ML estimates.

crystal; space group; system; theory; remark; formation energy with the Fermi level at midgap [eV]
Sr₂HfO₄; Pbam, #55; Cl_O, in the growth environment that most promotes this defect; ML-r2SCAN with HSE06 band edges; further charges may be stable; 0.31
Be₂Hg₈W₄S₁₉; P2₁/m, #11; Hg_S, in the growth environment that most promotes this defect; ML-r2SCAN with HSE06 band edges; further charges may be stable; 1.74